{"formula": "interface of Al0.6875Ga0.3125As0.5P0.5 with InxAl1−xP (x = 0.125) (substrate: GaAs(001))", "xc": "ML-HSE06 with spin–orbit coupling", "remark": "this method failed a lab check", "hole barrier from the first layer into the second [eV]": 0.32}